Task: estimate the ML-r2SCAN+rVV10 result for amorphous W74Zn15Nb11 oxide (remark: a learned potential made the glass).
Answer: modulus of elasticity 39.7 GPa

Q: What does ML-HSE06 with spin–orbit coupling give for the AlAs0.25P0.3125Sb0.4375/Al0.1875Ga0.8125As0.8125Sb0.1875 heterojunction on InP(001) (remark: this method failed a lab check)?
A: The conduction-band edge of Al0.1875Ga0.8125As0.8125Sb0.1875 above that of AlAs0.25P0.3125Sb0.4375 is -0.23 eV.